Surrogate-model predictions

1. Cmcm VB(111) on Fm-3m Yb(111): ML-predicted r²SCAN+rVV10 work of separation 2.6 J/m^2
2. ZrIr₃(100) (Pm3̄m)/TaNi₂(001) (I4/mmm): ML-predicted r²SCAN+rVV10 work of separation 5.28 J/m^2
3. Fe(100) (Im3̄m)/NdGa₂(101̄1) (P6/mmm): ML-predicted r²SCAN+rVV10 work of separation 3.12 J/m^2
4. VRh₃(100) (Pm3̄m)/SiSe₂(010) (Ibam): ML-predicted r²SCAN+rVV10 (remark: this method failed a lab check: work of separation) work of separation 2.51 J/m^2
5. Nb₃Sn(111) (Pm3̄n)/WSi₂(110) (I4/mmm): ML-predicted r²SCAN+rVV10 work of separation 3.98 J/m^2
6. PtSi(011) (Pnma)/LaOF(001) (P4/nmm): ML-predicted r²SCAN+rVV10 (remark: this method failed a lab check: work of separation) work of separation 0.98 J/m^2
7. Dy₂O₂Te(102) (I4/mmm)/CaZn₂P₂(101̄1) (P3̄m1): ML-predicted r²SCAN+rVV10 work of separation 0.85 J/m^2
8. R-3c GaF3(10-14) on P4/nmm Ba2OTe(001): ML-predicted r²SCAN+rVV10 work of separation 0.54 J/m^2
9. CoSi₂(110) (Fm3̄m)/Sr₂PdO₃(001) (Immm): ML-predicted r²SCAN+rVV10 (remark: this method failed a lab check: work of separation) work of separation 0.77 J/m^2
10. SrNbO₃(010) (Pnma)/YSi₂(001) (I4₁/amd): ML-predicted r²SCAN+rVV10 work of separation 2.28 J/m^2
11. Ce(001)/LiNbO₃(112̄0): ML-predicted r²SCAN+rVV10 (remark: this method failed a lab check: a work of adhesion's change between two substrates) work of separation 2.12 J/m^2
12. TaO₂(100) (P4₂/mnm)/V₆Si₅(010) (Ibam): ML-predicted r²SCAN+rVV10 work of separation 2.23 J/m^2
13. R-3m RbTmS2(10-11) on Cmce KO(110): ML-predicted r²SCAN+rVV10 work of separation 0.62 J/m^2
14. Li(110)/Ru-terminated RuSi(111): ML-predicted r²SCAN+rVV10 (remark: this method has passed no lab check, and failed one on pairs that react) work of separation 2.53 J/m^2
15. I4/mcm Nb5Si3(101) on Pmc21 InGaN2(010) [wurtzite (10-10)]: ML-predicted r²SCAN+rVV10 (remark: this method failed a lab check: work of separation) work of separation 3.1 J/m^2
16. LiPd(0001) (P6̄m2)/Nb(111) (Im3̄m): ML-predicted r²SCAN+rVV10 work of separation 3.63 J/m^2